Surrogate-model predictions

m-HfO2, B_Hf-Zr_Hf pair
functional: ML-HSE06
remark: shallow levels aren't counted
charge transition level (0/-1) below the conduction band minimum: 4.72 eV

wurtzite AlN, O_i interstitial beside a bromine atom occupying a nitrogen site
functional: surrogate HSE06
remark: shallow levels aren't counted
E(0/-2) − E_VBM: 5.28 eV

GaP in F-43m, N on the P site paired with a P vacancy carrying total charge -3, zinc-blende
functional: ML-r2SCAN
migration barrier: 2.79 eV

zinc-blende GaSb, +1 state of diffusing P interstitials
functional: estimated r2SCAN
kinetic barrier to long-range diffusion: 0.48 eV

wurtzite ZnO, nearest-neighbour pair of substitutional As on the Zn site and the Zn_i defect
functional: ML-HSE06
binding energy (positive if they attract) (Fermi level at the valence band's top): -2.51 eV

SiC in F-43m, yttrium hopping via vacancies, 3C, on Si's site, paired with a vacancy of Si, charge +3
functional: ML-estimated HSE06
migration enthalpy: 5.93 eV

α-Al2O3 in R-3c, complex of a single C interstitial and H at an interstitial site at nearest-neighbour separation
functional: ML-estimated HSE06
remark: shallow levels aren't counted
energy of the +3/+2 transition above the valence band top: 2.09 eV

crystalline InGaZnO4, with Ga and Zn ordered in rows, first-neighbour pair formed by Ca occupying one In site and substitutional Al on the Ga site
functional: ML-predicted HSE06
remark: shallow levels aren't counted
+1/0 thermodynamic level (from VBM): 0.16 eV

monoclinic ZrO2, nearest-neighbor pair of a V_O vacancy and Cu at a Zr site
functional: ML-HSE06
binding energy (positive if they attract) (Cu_Zr(-3) + v_O(+2) → Cu_Zr–v_O(-1)): 2.55 eV

β-Ga2O3, vacant gallium site beside the gallium vacancy
functional: ML-predicted HSE06
complex binding energy for total charge -4: -0.24 eV

wurtzite GaN, Hf in place of one Ga atom next to a P_Ga substitution
functional: ML-predicted HSE06
remark: shallow levels aren't counted
energy of the +3/+1 transition above the valence band top: 2.33 eV

tetragonal SnO, substitutional Na on the Sn site directly beside B substituting for Sn
functional: ML-estimated HSE06
binding energy with pair and constituents neutral: 1 eV

fluorite CaF2, P replacing a Ca atom beside Nb on the Ca site
functional: ML-predicted HSE06
energy lowering upon pairing, Nb_Ca(+2) + P_Ca(+3) → Nb_Ca–P_Ca(+5): -0.97 eV

germanium, Sn on Ge's site next to interstitial F
functional: ML-predicted HSE06
binding energy in the neutral charge state: -0.01 eV

α-quartz SiO2, Al occupying one Si site paired with interstitial O at nearest-neighbour distance
functional: ML-estimated HSE06
binding energy of the neutral pair: 1.67 eV

diamond cubic Si in Fd-3m, lithium interstitial paired with an extra, interstitial silicon atom
functional: ML-estimated HSE06
remark: shallow levels aren't counted
ε(0/-1) above the valence band maximum: 0.88 eV

alpha-quartz GeO2 in P3121, Ba_Ge-Cl_O complex
functional: surrogate HSE06
Fermi-level-dependent binding energy at mid-gap: 2.44 eV

ZnTe in F-43m, vacant Te site beside Ti on the Zn site
functional: ML-estimated HSE06
binding energy in the neutral charge state: 0.5 eV

zinc-blende GaAs, Ti substituting for Ga and Ti on the Ga sublattice on neighbouring sites
functional: ML-predicted HSE06
remark: shallow levels aren't counted
CBM-referenced depth of ε(+2/+1): 1.02 eV

bulk 2H-MoS2, Cu on Mo's site next to interstitial C
functional: surrogate HSE06
remark: shallow levels aren't counted
position of the +1/0 level above the VBM: 0.19 eV

HfZrO4 in Pc, Y substituting for Zr and the Be interstitial side by side, an ordered alloy
functional: surrogate HSE06
remark: shallow levels aren't counted
thermodynamic charge transition level (+1/-1) from the valence band: 4.52 eV

TiO2 in P42/mnm, migration of interstitial W, rutile, charge +2
functional: estimated HSE06
rate-limiting migration barrier: 1.83 eV

β-Si3N4, Al-on-Si substitution with the C interstitial as its nearest neighbour
functional: estimated HSE06
binding energy associated with Al_Si(-1) + C_i(-1) → Al_Si–C_i(-2): -0.35 eV

MgO in Fm-3m, As atom at an interstitial site carrying total charge +5, rock-salt
functional: ML-estimated r2SCAN
rate-limiting migration barrier: 3.11 eV

diamond (C), Cu at an interstitial site directly beside the C monovacancy
functional: estimated HSE06
remark: shallow levels aren't counted
charge transition level (-1/-2) below the conduction band minimum: 0.59 eV

fluorite CeO2, extra, interstitial Mn atom beside substitutional P on the Ce sublattice
functional: ML-estimated HSE06
neutral-state association energy: 1.98 eV

zinc-blende SiGe in F-43m, In on Si's site next to Pt on Si's site, an ordered alloy
functional: estimated HSE06
E_B (neutral): 0.48 eV

zinc-blende InP, Hf at a site normally held by In immediately neighbouring the In vacancy
functional: estimated HSE06
complex binding energy, Hf_In(+1) + v_In(-1) → Hf_In–v_In(0): 0.51 eV

rhombohedral LaAlO3 in R-3c, nearest-neighbor pair of a La vacancy and Sn substituting for Al
functional: ML-estimated HSE06
remark: shallow levels aren't counted
ε(0/-1) above the valence band maximum: 0.58 eV